Machine-learning estimates, not calculations

HfSiO4 in I41/amd, Al_Si-Mo_Si complex by surrogate HSE06 => pair binding energy at total charge -2 -0.28 eV
zinc-blende InP in F-43m, complex of substitutional Al on the In sublattice and an extra, interstitial Cu atom by ML-predicted HSE06 => binding energy (positive if they attract) (Al_In(0) + Cu_i(+1) → Al_In–Cu_i(+1)) 0.06 eV
monoclinic HfO2, nearest-neighbour configuration of the C_O substitutional defect and I substituting for O by ML-predicted HSE06 => binding energy (positive if they attract) (C_O(+2) + I_O(+1) → C_O–I_O(+3)) 1.06 eV
4H-SiC, Be_C-N_C pair by surrogate HSE06 => binding energy (positive if they attract) (Be_C(-2) + N_C(+1) → Be_C–N_C(-1)) 1.17 eV
β-Ga2O3, P on the O sublattice and the Ge-on-Ga substitution side by side by ML-HSE06 => energy gain upon Ge_Ga(+1) + P_O(-1) → Ge_Ga–P_O(0) 0.81 eV
β-Si3N4, extra, interstitial Mn atom beside a H atom at an interstitial site by estimated HSE06 => binding energy (positive if they attract) (H_i(+1) + Mn_i(0) → H_i–Mn_i(+1)) 1.17 eV
α-Al2O3 in R-3c, complex of K replacing an Al atom and the O vacancy by surrogate HSE06 => association energy for K_Al(-2) + v_O(0) → K_Al–v_O(-2) 1.29 eV
zinc-blende GaAs, F at a site normally held by As immediately neighbouring F substituting for As by estimated HSE06 => binding energy with pair and constituents neutral 1.38 eV
BN in F-43m, complex of the C_N substitutional defect and F at a site normally held by N at nearest-neighbour separation by ML-estimated HSE06 => binding energy for E_F pinned at the valence band's top 0.64 eV
2H-AlN, Mg in place of one Al atom paired with Se at a N site by surrogate HSE06 => association energy for Mg_Al(0) + Se_N(+1) + h⁺ → Mg_Al–Se_N(+2) 1.42 eV
rutile TiO2, single P atom replacing O directly beside Co at an interstitial site by ML-predicted HSE06 => stabilization energy of the pair in P_O(+1) + Co_i(+2) → P_O–Co_i(+3) 0.48 eV
quartz-type GeO2, Y in place of one Ge atom beside substitutional Ga on the O sublattice by surrogate HSE06 => fixed-charge binding energy for Ga_O(-1) + Y_Ge(-1) → Ga_O–Y_Ge(-2) -0.49 eV
InGaZnO4 in P2/m, complex of a Hf_Zn substitution and substitutional W on the Ga sublattice, an ordered alloy by ML-estimated HSE06 => binding energy (positive if they attract) (Hf_Zn(+2) + W_Ga(+1) → Hf_Zn–W_Ga(+3)) -0.44 eV
rutile SnO2, Ge replacing a Sn atom paired with a Co interstitial by ML-predicted HSE06 => equilibrium binding energy at the conduction band's bottom 0.22 eV
HfZrO4 in Pc, Te_O substitutional defect immediately neighbouring W on the Hf sublattice, an ordered alloy by surrogate HSE06 => binding energy for Te_O(+2) + W_Hf(+2) → Te_O–W_Hf(+4) 0.06 eV
wurtzite GaN in P63mc, 1NN complex of one In atom in place of a host Ga atom with an empty N lattice site by estimated HSE06 => binding energy for all-neutral constituents 0.75 eV